Surrogate-model predictions

ML-estimated r2SCAN+rVV10 predicts that the orthorhombic Gd₃NbO₇ (010)/orthorhombic AlGaN₂ (100) [wurtzite (11-20)] interface has an ideal work of separation (W_sep) of 1.53 J/m². ML-estimated r2SCAN+rVV10 predicts that Cmcm KCuO2(010) on Pmc21 InGaN2(010) [wurtzite (10-10)] has an ideal work of separation (W_sep) of 0.55 J/m².